{"compound": "Pd5BiGa2CaBa", "space_group": "P4mm", "method": "ML-r²SCAN", "lowest plasmon [eV]": 11.0}
{"compound": "IrAuSn2", "space_group": "Pmmn", "method": "ML-r²SCAN", "lowest plasmon [eV]": 14.3}